Calculated results with some random noise added

With approximate HSE06 hybrid DFT, we obtain for interstitial Cu in alpha-Al2O3 [R-3c] a (+3/+2) triple donor level above the valence band of 0.7 eV.
With approximate HSE06 hybrid DFT, we obtain for the complex formed by Mg substituting for Si and Mg substituting for Si in alpha-quartz SiO₂ (remark: Mg_Si–Mg_Si(-3) may not be converged; Mg_Si–Mg_Si(-4) may not be converged; Mg_Si–Mg_Si can rearrange into a lower defect) a (−3/−4) transition level above the valence band of 5.28 eV.
With approximate HSE06 hybrid DFT, we obtain for the complex formed by La substituting for Zr and Nb substituting for Zr in monoclinic ZrO₂ a (0/−1) acceptor level above the valence band of 3.25 eV.
Calculations on the complex formed by C substituting for O and Si substituting for Hf in o-HfO₂ [Pca2₁] with approximate HSE06 hybrid DFT (remark: some electrons of C_O–Si_Hf(-4) may be the host's own) yield a (−2/−4) transition level above the valence band of 6.54 eV.
Calculations on interstitial Mn in diamond cubic Si [Fd-3m] with approximate HSE06 hybrid DFT yield a (+2/+1) double donor level above the valence band of 0.04 eV.
Calculations on the complex formed by Be substituting for Al and Li substituting for Al in w-AlN with approximate HSE06 hybrid DFT yield a (−2/−3) triple acceptor level above the valence band of 3.06 eV.